Surrogate-model predictions

compound, functional, remark, work of separation (WoS) [J/m²]
Cu₃Au(110) on top of indium antimonide (110), surrogate r2SCAN+rVV10, this method failed a lab check: work of separation, 1.7
Cu₃Al(001) on top of aluminum diboride (0001), surrogate r2SCAN+rVV10, -, 3
zirconium monogermanide (110) on top of nickel disilicide (111), surrogate r2SCAN+rVV10, -, 2.1
zirconium tritelluride (001) on top of boron(11-20), surrogate r2SCAN+rVV10, this method failed a lab check: work of separation, 1.3
Ba₂ZnSb₂(110) on top of thallium monoselenide (100), surrogate r2SCAN+rVV10, -, 0.9
I4/mcm Hf2Ge(211) on Fm-3m Ir(111), surrogate r2SCAN+rVV10, -, 4.9
Pm-3m SrMg(110) on Pm-3m YbIn(110), surrogate r2SCAN+rVV10, -, 1.3
cubic zinc sulfide (100) on top of rubidium auride oxide (110), surrogate r2SCAN+rVV10, -, 0.8